Estimated by a model fitted to DFT

Calculations on calcium on the silicon site next to cadmium in place of one silicon atom in α-quartz SiO2 with estimated HSE06 (remark: shallow levels aren't counted) yield a thermodynamic +2/+1 level above the valence band of 0.15 eV.